formula & symmetry & functional & εs \\
\hline
Na3Mn(HfO3)2Cl & I41md, #109 & ML-r²SCAN+U and HSE06 & 19.0 \\
IrTi3O8 & P2, #3 & ML-r²SCANh & 47.8 \\
Zn3MgS4 & R3m & ML-DFT (r2SCAN) & 7.9 \\
Tl2PtAs4Se8 & P-1, #2 & ML-r²SCAN and r²SCAN+rVV10 & 17.7 \\
ZrTiAl2Cr2O10 & P-1, #2 & ML-hybrid DFT (HSE06) & 16.6 \\
Na3Sn2GeP3 & P-1, #2 & ML-r²SCAN and r²SCAN+rVV10 & 15.4 \\
GeAsO3F & P21/c, #14 & ML-r²SCAN and r²SCAN+rVV10 & 6.6 \\
Ra3GdScCr12O30 & P2/c, #13 & ML-r²SCAN+U and PBEsol+U & 18.0 \\
Sr2Bi2O2Te3 & C2/m & ML-r²SCAN and r²SCAN+rVV10 & 42.7 \\
NaGeO(OH)3 & R-3, #148 & ML-r²SCAN+rVV10 & 5.48 \\
LiGa3As2Te2 & P1 & ML-r²SCAN and r²SCAN+rVV10 & 11.7 \\
Tl4Ag4Te3Se & P4222 & ML-DFT (r2SCAN) & 39.4 \\
B4COCl6 & R3m, #160 & ML-DFT (r2SCAN) & 3.62 \\
K2NaGaP2 & Ibam, #72 & ML-r²SCAN and r²SCAN+rVV10 & 10.5 \\
HgNi3O4 & P-3m1, #164 & ML-r²SCANh & 11.3 \\
Sr2MnSi2O7 & P-421m & ML-r²SCAN and HSE06 & 8.7 \\
InGa2P3 & Imm2 & ML-r²SCANh & 11.2 \\
Gd7HoO12 & I212121, #24 & ML-r²SCAN and HSE06 & 13.7 \\
LiSmW2O8 & I-4 & ML-DFT (r2SCAN) & 12.2 \\
Ba3CuB5O10(PO4) & Pmn21 & ML-DFT (r2SCAN) & 8.6 \\
K3RuH7 & Fmm2, #42 & ML-hybrid DFT (HSE06) & 7.8 \\
As2Te2S & R-3m, #166 & ML-HSE06+D3 & 193 \\
Li2SnBr6 & P42/mnm, #136 & ML-r²SCAN and r²SCAN+rVV10 & 8.0 \\
CaZnSi4Ni2O12 & C2/c, #15 & ML-r²SCAN+U, with HSE06's ε∞ & 7.8 \\